ML estimates (not calculations).

* tin (space group I41/amd, #141), dilute-limit Ti incorporation: ML-DFT-r2SCAN E_sol relative to the pure solute element 0.63 eV